| Crystal | Space group | Theory | Density of states effective mass of holes [m_0] |
|---|---|---|---|
| InNaO4S | P-1, triclinic | ML-r2SCAN+U | 3.5 |
| CsS3YZn | Cmcm, orthorhombic | ML-r2SCAN+rVV10 | 1.8 |
| BrIMg4P2 | I-42m, tetragonal | ML-r2SCAN+rVV10 | 4 |
| Co2NiO6Sn | P1, triclinic | ML-r2SCAN+U | 7 |
| Br4MoO2Rb2 | C2/m, monoclinic | ML-r2SCAN meta-GGA | 3.7 |
| F2HK3 | Immm, orthorhombic | ML-r2SCAN meta-GGA | 7 |
| O8Ra2Se3 | P-1, triclinic | ML-r2SCAN meta-GGA | 9 |
| AcO6SnTa | C2, monoclinic | ML-r2SCAN meta-GGA | 7 |
| Au3Lu3Sb4 | I-43d, cubic | ML-r2SCAN meta-GGA | 5 |
| B8Br2N2O10Pb | C2/m, monoclinic | ML-r2SCAN+rVV10 | 5 |
| Br2Ca2O | P2_1/c, monoclinic | ML-r2SCAN meta-GGA | 9 |
| Ba2MnUO6 | Fm-3m | ML-r2SCAN+U | 6 |